LaTe8Y (P-3m1, trigonal) by ML-r²SCAN+rVV10 → Young's modulus 38.1 GPa
Mg2Cu2SiGe2 (P-1) by ML-r2SCAN meta-GGA → Young's modulus 82 GPa